Output of a DFT surrogate

We ran ML-r²SCAN on SrScMgPt2 (space group I-4m2) and found that its bulk modulus K is 79 GPa. When Sr2Be10ZnAs2P6 (space group P4_2/mcm) is calculated with ML-r²SCAN+rVV10, the bulk modulus K is 81 GPa. We ran ML-r²SCAN on CrIr2Zn (space group I4/mmm) and found that its bulk modulus K is 242 GPa. We ran ML-r²SCAN on Fe2AsB (space group P63/mmc) and found that its bulk modulus K is 148 GPa. When GeY2Te4 (space group Imma) is calculated with ML-r²SCAN+rVV10, the bulk modulus K is 41.7 GPa. When Sc3Ti2V2O11 (space group C2) is calculated with ML-r²SCAN, the bulk modulus K is 191 GPa. We ran ML-r²SCAN on CoTi2NbSe6 (space group R-3) and found that its bulk modulus K is 64 GPa. We ran ML-r²SCAN+rVV10 on Lu2GeTe (space group R-3m) and found that its bulk modulus K is 70 GPa. When WRe4 (space group P321) is calculated with ML-r²SCAN, the bulk modulus K is 362 GPa. We ran ML-r²SCAN on La4Zr3O12 (space group R-3) and found that its bulk modulus K is 159 GPa. When La2Mg2InSn (space group R32) is calculated with ML-r²SCAN, the bulk modulus K is 48.4 GPa. When Cs3MnO4 (space group Imm2) is calculated with ML-r²SCAN+U, the bulk modulus K is 28.6 GPa.